Machine-learning estimates, not calculations

Crystal, Symmetry, Case, Method, Remark, Result
ceria (CeO2), -, Al on the Ce sublattice directly beside substitutional Be on the Ce site, ML-estimated HSE06, shallow levels aren't counted, transition level for +1/0 relative to the VBM 0.91 eV
monoclinic HfO2, -, Be_Hf substitutional defect and Sc substituting for Hf on neighbouring sites, ML-HSE06, -, binding energy (attraction positive) for Be_Hf(0) + Sc_Hf(-1) → Be_Hf–Sc_Hf(-1) 0.6 eV
wurtzite AlN, P63mc, yttrium substituting for aluminum beside niobium on the aluminum site, surrogate HSE06, shallow levels aren't counted, -1/-2 thermodynamic level below the CBM 0.08 eV
sapphire (Al2O3), -, 1NN complex of S occupying one O site with N substituting for O, estimated HSE06, -, "complex binding energy, N_O(0) + S_O(0) → N_O–S_O(0) 0.42 eV"